We used a machine-learned model to estimate what the named method would give for every value below; these are not calculations or measurements. Some random noise has been added.

Property: pair binding strength (energy by which the neutral pair lies below its separate neutral constituents); system: a pair of adjacent defects in bulk 2H-WS2 comprising F at an interstitial site and substitutional Ru on the W site; ML-predicted HSE06 value: 0.9 eV.
This section concerns substitutional W in the first coordination shell of Nb occupying one Si site in Si (Fd-3m), whose binding energy (drop in energy from two distant neutral defects to one neutral pair) in ML-predicted HSE06 is 2.7 eV.
With the ML-predicted r2SCAN functional, the segregation energy (final minus initial energy as the dopant leaves the semiconductor interior for the best interface site) for an interstitial N atom at the interface between ScAs and Si(001) (remark: an idealized interface) works out to about -2.21 eV.
With exchange and correlation described by ML-predicted HSE06, the pair dissociation energy (energy needed to split the neutral pair into isolated neutral defects) for germanium containing one Ni atom in place of a host Ge atom and substitutional C as nearest neighbours is 0.4 eV.
According to ML-predicted r2SCAN, the interfacial work of separation for TiAl(101)/IrO2(100) (rutile structure) with 4.2e14 atoms/cm² of H between film and substrate (remark: not checked against measurements) equals about 4.6 J/m2.
If you need the defect-defect binding energy for a single As atom replacing O paired with one B atom in place of a host Hf atom at nearest-neighbour distance in monoclinic HfO2 (remark: all defects neutral), ML-predicted HSE06 gives about 3.0 eV.
Question: For a film of Ir(111) on TiO2(101) (rutile structure) with 11.0 S atoms per square nanometre at the interface (remark: this method failed a lab check: a work of adhesion's change between two substrates), what is the film-substrate work of separation (including relaxation, with the impurity remaining on the surface where it is more stable) in ML-predicted r2SCAN+rVV10? Answer: about 0.6 J/m2.
As for a vacancy decorated with three Zn on adjacent substitutional sites in Si (Fd-3m) after capturing H at an interstitial site (remark: all defects neutral), the stepwise interstitial binding energy with ML-predicted HSE06 comes out at 2.66 eV.
For the relaxed separation work (lower of the values for leaving the impurity on the film or on the substrate) of a film of Mg(0001) on B-ended ScB2(11-21) (aluminium diboride structure) with 8.0 atoms/nm² of H at the interface (remark: not checked against measurements), ML-predicted r2SCAN yields 1.46 J/m2.
ML-predicted HSE06 | a defect pair in SnO2 (P42/mnm) with the Cl-on-O substitution next to Cl at an interstitial site | pairing energy (isolated neutral defects minus neutral pair, positive if bound) | 1.60 eV
The ML-predicted r2SCAN+rVV10 functional places the relaxed work of separation for Au(001) bonded to rutile-type IrO2(100) with 1/2 ML of F in between (remark: this method has passed no lab check, and failed one on pairs that react) at about 1.9 J/m².
Within ML-predicted r2SCAN+rVV10, the relaxed film-substrate work of separation for TiO2-ended SrTiO3(001) (cubic perovskite structure) coated with Pb(001), with 1.56 ML of Ti at the boundary (remark: this method failed a lab check: a work of adhesion's change between two substrates) comes to 2.63 J/m².
In ML-predicted HSE06, the pair binding energy (neutral charge states, negative if unbound) associated with Al on the Ge sublattice paired with La at a site normally held by Si at nearest-neighbour distance in SiGe, ordered as zinc blende (the real alloy is random) is 1.3 eV.
Turning to Cu(001) on CoSi(110) (FeSi structure) with a sheet density of 5.5e14 N atoms per cm² between them (remark: not checked against measurements), the ML-predicted r2SCAN relaxed separation work amounts to 2.1 J/m².
